A fitted model's guesses for materials that may not exist (not calculations):

[ML-r²SCAN] amorphous Al63Ga31La6 oxynitride with 37% N (remark: a learned potential made the glass): formation energy = -2.20 eV atom⁻¹
[ML-r²SCAN] MoCo electrode on amorphous ZrO₂ (remark: a learned potential made the glass; this method failed a lab check): effective metal work function = 4.17 eV
[ML-r2SCAN+rVV10] K₄PuMgBi₃S₉ in P2₁/m, no. 11 (remark: without LO-TO splitting): highest optical phonon frequency at Γ = 300 cm-1
[ML-r²SCAN] crystalline Ti₃ZrN₄ electrode on amorphous HfO₂, with 7 interfacial O atoms per nm² (remark: a learned potential made the glass): rigid work of separation = 4.63 J/m^2